Machine-learning estimates, not calculations

alpha-Al2O3 (R-3c), single N atom replacing O paired with Li substituting for Al at nearest-neighbour distance | ML-estimated HSE06 (remark: shallow levels aren't counted) | ε(+1/0) above the valence band maximum 2.13 eV
α-quartz SiO2, As_Si substitution paired with interstitial K | surrogate HSE06 (remark: shallow levels aren't counted) | thermodynamic 0/-2 level above the valence band 7.1 eV
monoclinic HfO2, Ag on Hf's site next to interstitial Li | ML-HSE06 (remark: shallow levels aren't counted) | position of the +2/+1 level above the VBM 0.16 eV
Hf0.5Zr0.5O2 in hafnia's polar orthorhombic form, with Hf and Zr in alternate (001) planes, La_Hf-Cr_i pair | surrogate HSE06 (remark: shallow levels aren't counted) | location of ε(+1/0) above the valence band edge 3.05 eV
monoclinic ZrO2 (P21/c), Sn on Zr's site next to interstitial N | surrogate HSE06 (remark: shallow levels aren't counted) | ε(+1/-1) − E_V 2.58 eV
hexagonal GaN, Re substituting for Ga and interstitial Co on neighbouring sites | ML-estimated HSE06 (remark: shallow levels aren't counted) | transition level above valence band (+4/+3) 0.48 eV
wurtzite AlN, nearest-neighbor pair of a Be_i interstitial and bromine in place of one nitrogen atom | surrogate HSE06 (remark: shallow levels aren't counted) | thermodynamic charge transition level (+4/+2) from the valence band 2.69 eV